Surrogate-model predictions

LaRu₂(100) on top of rhenium(0001) by ML-predicted r²SCAN+rVV10 => interface separation energy 3.84 J/m2
K₂Pt(110) on top of aluminum phosphide (110) by ML-predicted r²SCAN+rVV10 => interface separation energy 1.08 J/m2
Fm-3m Ir2P(111) on Pm-3m TiIr3(110) by ML-predicted r²SCAN+rVV10 => interface separation energy 4.12 J/m2
bismuth(011̄2) on top of trigonal silica(011̄1) by ML-predicted r²SCAN+rVV10 (remark: this method failed a lab check: work of separation) => interface separation energy 0.62 J/m2
barium magnesium fluoride (010) on top of gadolinium scandate (001) by ML-predicted r²SCAN+rVV10 => interface separation energy 1.27 J/m2
copper(100) on top of lithium cyanamide (101) by ML-predicted r²SCAN+rVV10 (remark: this method failed a lab check: work of separation) => interface separation energy 0.59 J/m2
P6/mmm LaCu2(0001) on Cmcm ZrSi2(021) by ML-predicted r²SCAN+rVV10 => interface separation energy 2.85 J/m2
I4/mcm Ni2B(110) on Cmcm CaAg(010) by ML-predicted r²SCAN+rVV10 => interface separation energy 2.56 J/m2
I4/mcm Zr2Si(001) on R-3m CuCrO2(1-102) by ML-predicted r²SCAN+rVV10 (remark: this method failed a lab check: work of separation) => interface separation energy 2.77 J/m2
RbLaSe₂(101̄4) on top of c-BN(110) by ML-predicted r²SCAN+rVV10 => interface separation energy 0.39 J/m2
titanium silicon carbide (0001) on top of titanium disilicide (001) [Fddd] by ML-predicted r²SCAN+rVV10 => interface separation energy 4.18 J/m2
LaZn(111) on top of tungsten disilicide (001) by ML-predicted r²SCAN+rVV10 => interface separation energy 2.97 J/m2